ML-r2SCAN meta-GGA gives a crystalline tantalum trialuminide/a-Al₂O₃ stack, with 7 O/nm² at the interface (remark: a learned potential made the glass) an ideal work of separation with unrelaxed surfaces of 2.01 J/m2.